ML estimates for real and hypothetical materials.

ML-DFT (r2SCAN) run on Y3ScO6 (space group Ia-3) finished: high-frequency dielectric constant ε∞ (r2SCAN) = 3.9
ML-DFT (r2SCAN) run on TlScO3 (space group R-3c) finished: bulk elastic modulus = 161 GPa